Mg3Ag5 [Cmmm]
functional: ML-r²SCAN
ΔEf: -0.15 eV/atom

Al (001)/AlF3 (11−20) interface
functional: ML-r2SCAN+rVV10 with HSE06 band edges
n-type Schottky barrier: 1.58 eV

amorphous SiO2/HfO2 with an oxide layer of 50% Tb and 50% In
functional: ML-r²SCAN
remark: a learned potential made the glass; this method failed a lab check; the HfO2 is largely crystalline
Vt shift: -0.269 V

Zr3Al4Ga2Ir6Rh3 [I4/mmm, no. 139]
functional: ML-r²SCAN
bulk elastic modulus: 219 GPa

Hf3O3N2 [Cmcm], (100) surface, from the bulk band edges
functional: ML-HSE06
IP: 6.00 eV

Ni4Bi3Sb3Te12Pt5 [Pmmn, no. 59]
functional: ML-r²SCAN
Drude plasma frequency: 2.42 eV

monoclinic zinc tungstate, (010) face, from the bulk band edges
functional: ML-HSE06
IP: 8.16 eV

intermetallic Nb6Mg7 [R-3m, no. 166], single Nb ↔ Mg site swap, charge: 0
functional: ML-r²SCAN
site-exchange energy for two neighboring atoms: 0.89 eV

Y2CSb [P63/mmc], (10-10) surface
functional: ML-RPBE
RPBE-calculated hydrogen adsorption energy ΔE_H*: -0.47 eV

BiAlO3 [P21/c], neutral Bi vacancy, Bi-rich
functional: ML-r2SCAN+rVV10
formation enthalpy: 6.57 eV

LaRh2Ge (lanthanum rhodium germanide) [Cmcm, no. 63], (110) face
functional: ML-r²SCAN
E_surf: 1.35 J/m²

1T-TaSe2–InSe monolayer interface
functional: ML-r2SCAN+rVV10 with HSE06 band edges
remark: this method failed a lab check
n-type Schottky barrier: 0.84 eV

intermetallic SnIrPt8Rh [Pm-3, no. 200]
functional: ML-r²SCAN
shear modulus: 71 GPa

tetragonal Hf2Si (001) contact on trigonal PdS2 (0001)
functional: ML-r2SCAN+rVV10 with HSE06 band edges
remark: this method failed a lab check
n-type Schottky barrier: 0.43 eV

NaNiScF6 (sodium nickel scandium fluoride) [P-31c, no. 163]
functional: ML-r2SCAN+U and HSE06
ε(0): 5.67

interface between crystalline WZrN2 and amorphous HfO2, interfacial oxygen 7 nm⁻²
functional: ML-r²SCAN
remark: a learned potential made the glass; this method failed a lab check
EWF: 4.56 eV